Learned estimates of DFT results for possibly hypothetical materials (not calculations):

When CaCd₂Cs₂O₄ (C2/m) is calculated with ML-r²SCAN, the hole mass is 3.5 m_e. We ran ML-r²SCAN on GeO₃Sr₂ (P-3) and found that its bulk modulus is 62 GPa. When the (121) surface plane of Au₄Pd (I4/m) is calculated with ML-r²SCAN, the work function is 5.24 eV. When BePd on O-terminated diamond(110) is calculated with ML-r²SCAN, the interface energy is -2.08 J/m². When the V₃Pt/AlN(10-10) interface is calculated with ML-r2SCAN with HSE06 band edges (remark: this method failed a lab check), the electron barrier is 2.63 eV. We ran an ML model of a dielectric-dependent hybrid + SOC on a NaNbO₃/SrSn₀.₂₅Ti₀.₇₅O₃ heterostructure (substrate: LaGaO₃(001)) (remark: this method failed a lab check) and found that its hole barrier from the first layer into the second is -0.08 eV. We ran an ML model of a dielectric-dependent hybrid + SOC on a PbSn₀.₅Ti₀.₅O₃/Ba₀.₅Pb₀.₅ZrO₃ heterostructure (substrate: PbZr₀.₂₅Sn₀.₇₅O₃(001)) (remark: this method failed a lab check) and found that its hole barrier from the first layer into the second is 0.13 eV. We ran ML-r²SCAN on the (11-20) surface plane of Al₃C₃Nd (R3m) (from the bulk band edges) (remark: 4f levels left out) and found that its ionization potential is 3.87 eV. When B₂Ba₂N₄Ra (R3) (temperature: 300 K) is calculated with ML-r²SCAN, the isotopically pure lattice thermal conductivity is 1.02 W/(m K). When the (31-3) surface of Ca3MgSi2O8 (C2/c) is calculated with ML-r²SCAN, the surface energy is 1.22 J/m². When BiO₂₂OsSr₄V₆ (P1) is calculated with ML-DD-r2SCANH, the estimated band gap is 2.31 eV. When C diffusion via vacancies in CCoCr₃ (Cmcm) (path: the easiest) is calculated with ML-r2SCAN on a learned potential's paths, the migration barrier is 2.15 eV.